Estimates, from a fitted model

The ML-estimated C_44 of Sb$_{3}$Pt$_{2}$ lies near 46.9 GPa.